Machine-learning estimates for possibly hypothetical materials (not first-principles results):

Formula	Symmetry	Method	ρ·λ [×10⁻¹⁶ Ω m²]
Nb3Zn	P4/mmm	ML-r2SCAN meta-GGA	9.2
SrAgZn2	Amm2	ML-r2SCAN meta-GGA	14.8
tetragonal BaAgZn2Ge	No. 107	ML-r2SCAN meta-GGA	18.0
V6PdGa	Pm-3	ML-r2SCAN meta-GGA	17.4
MgPtAgIn	P4/nmm	ML-r2SCAN meta-GGA	10.3
tetragonal ScRu4ZnMn2	No. 123	ML-r2SCAN meta-GGA	13.9
tetragonal Cr4Mn	No. 87	ML-r2SCAN meta-GGA	16.8
hexagonal YCo4Cu	No. 187	ML-r2SCAN meta-GGA	11.8
LaSi4Sc	F-43m	ML-r2SCAN meta-GGA	18.6
trigonal VMoGaSi	No. 164	ML-r2SCAN meta-GGA	16.9
rhombohedral Sc8Cu5Sn4Bi2Mo	No. 160	ML-r2SCAN meta-GGA	53.3
triclinic Sc2TaS5	No. 2	ML-r2SCAN+rVV10	48.5
YCo4In	F-43m	ML-r2SCAN meta-GGA	12.3
cubic Hf12Ni3Ge3Mo2Ir13	No. 204	ML-r2SCAN meta-GGA	32.2
trigonal FeCo3CuOs	No. 164	ML-r2SCAN meta-GGA	10.5
tetragonal Mg2Pd9Sn	No. 107	ML-r2SCAN meta-GGA	15.5